Estimated by a model fitted to DFT

With estimated HSE06, we obtain for the Ca_La-P_O complex in A-La2O3 (remark: shallow levels aren't counted) a position of the +2/0 level above the VBM of 2.67 eV.
Calculations on interstitial C next to interstitial O in β-Ga2O3 with ML-HSE06 yield a Fermi-level-dependent binding energy at the host's own trapped hole's level of -0.37 eV.
With estimated HSE06, we obtain for a complex of substitutional aluminum on the zinc sublattice and lanthanum in place of one zinc atom in wurtzite ZnO a binding energy (positive if they attract) (Fermi level at mid-gap) of -0.38 eV.
Calculations on N on O's site next to Sn on Al's site in rhombohedral perovskite LaAlO3 with surrogate HSE06 (remark: shallow levels aren't counted) yield a ε(+1/0) above the valence band maximum of 1.61 eV.
With estimated HSE06, we obtain for the Mo_In-Ti_In complex in bixbyite In2O3 a binding energy for Mo_In(+2) + Ti_In(+1) → Mo_In–Ti_In(+3) of -0.54 eV.
Calculations on Be on In's site next to Ga on P's site in zinc-blende InP (F-43m) with ML-HSE06 (remark: shallow levels aren't counted) yield a 0/-1 level, VBM-referenced of 0.95 eV.
Calculations on Mg on In's site next to Na on Zn's site in InGaZnO4 (P2/m) (an ordered alloy) with ML-estimated HSE06 yield a fixed-charge binding energy (q = -2) of -0.33 eV.
With ML-HSE06, we obtain for one K atom in place of a host Cd atom with the Te vacancy as its nearest neighbour in sphalerite-type CdTe a pair binding energy at total charge -1 of 0.73 eV.
With ML-estimated HSE06, we obtain for C substituting for Sr next to an extra, interstitial Ni atom in tetragonal SrTiO3 (remark: shallow levels aren't counted) a distance of the 0/-2 level below the conduction band of 0.38 eV.
With estimated HSE06, we obtain for Nb on Al's site next to Y on Al's site in θ-Al2O3 (remark: shallow levels aren't counted) a position of the +2/+1 level above the VBM of 3.22 eV.
Calculations on the 1NN complex of one K atom in an interstitial position with Zn on the C sublattice in diamond with ML-HSE06 yield a binding energy (positive if they attract) (Fermi level at the conduction band's bottom) of 2.95 eV.
Calculations on the nearest-neighbour pair of the As_Ge substitutional defect and Cr at an interstitial site in diamond-cubic Ge with surrogate HSE06 yield a pair binding energy at total charge 0 of 0.26 eV.
Calculations on the O vacancy beside Sb substituting for Si in alpha-quartz SiO2 (P3221) with ML-HSE06 (remark: shallow levels aren't counted) yield a +1/0 transition level relative to the CBM (downward) of 3.01 eV.
With estimated HSE06, we obtain for the Fe_Ti-H_i pair in rutile TiO2 (P42/mnm) (remark: shallow levels aren't counted) a transition level above valence band (+3/+2) of 0.23 eV.
Calculations on Ga on Si's site next to Pt on Si's site in 4H-SiC with surrogate HSE06 yield a binding energy (positive if they attract) (Ga_Si(0) + Pt_Si(+1) → Ga_Si–Pt_Si(+1)) of 0.63 eV.
With ML-r2SCAN, we obtain for F_Ni–V_Ni pair in NiSi (Pnma) (orthorhombic) a migration barrier of 1.97 eV.
With ML-predicted HSE06, we obtain for a missing O atom beside Zr at a Si site in hafnon (HfSiO4) a fixed-charge binding energy (q = -1) of 1.32 eV.
Calculations on Mg on Ga's site next to Zn on Ga's site in cubic GaSb with ML-HSE06 (remark: shallow levels aren't counted) yield a depth of the -1/-2 level below the CBM of 0.58 eV.
Calculations on Sr at a Si site beside Si substituting for N in β-Si3N4 with ML-estimated HSE06 yield a binding energy (attraction positive) for Si_N(+1) + Sr_Si(+1) → Si_N–Sr_Si(+2) of 4.68 eV.
Calculations on substitutional Al on the Zn sublattice diffusing with a Zn vacancy in charge state -1 in ZnS (zinc-blende) with ML-estimated r2SCAN yield a diffusion barrier of 1.63 eV.
With surrogate HSE06, we obtain for a complex of Cl replacing an O atom and P on the O site in monoclinic ZrO2 (P21/c) (remark: shallow levels aren't counted) a ε(+8/+6) above the valence band maximum of 1.23 eV.
With ML-estimated HSE06, we obtain for the As_F-H_i complex in fluorite CaF2 a binding energy of the neutral pair of 3.8 eV.
Calculations on Fe on Al's site next to Li on Al's site in wurtzite AlN with ML-predicted HSE06 (remark: shallow levels aren't counted) yield a transition level for 0/-1 relative to the VBM of 1.14 eV.
Calculations on Ga_int in the -1 charge state in zinc-blende ZnSe with ML-predicted r2SCAN yield an activation energy for migration of 0.97 eV.